Machine-learning estimates, not calculations

## chromium dioxide (100) (P42/mnm) deposited on lanthanum yttrium oxide (100) (Pnma)
ML-estimated r²SCAN+rVV10 results
remark: this method failed a lab check: work of separation
work of separation: 1.95 J/m²

## I4/mmm In(110) on R-3m Y2C(10-14)
ML-estimated r²SCAN+rVV10 results
work of separation: 1.81 J/m²

## copper dialuminide (110) (I4/mcm) deposited on TiRu (111) (Pm-3m)
ML-estimated r²SCAN+rVV10 results
work of separation: 4.63 J/m²

## CuAu (001) (P4/mmm) deposited on zinc chromite (100) (Fd-3m)
ML-estimated r²SCAN+rVV10 results
remark: this method failed a lab check: work of separation
work of separation: 2.29 J/m²

## R-3c AlF3(11-20) on P4/nmm LaOBr(001)
ML-estimated r²SCAN+rVV10 results
work of separation: 0.48 J/m²

## scandium diboride (10-11) (P6/mmm) deposited on aluminum antimonide (111)A (F-43m)
ML-estimated r²SCAN+rVV10 results
remark: this method failed a lab check: work of separation
work of separation: 1.7 J/m²

## I4/m Nb5Te4(100) on F-43m BN(110)
ML-estimated r²SCAN+rVV10 results
remark: this method failed a lab check: work of separation
work of separation: 0.32 J/m²

## P213 CoSi(110) on R-3m RbPrSe2(10-14)
ML-estimated r²SCAN+rVV10 results
remark: this method failed a lab check: work of separation
work of separation: 0.9 J/m²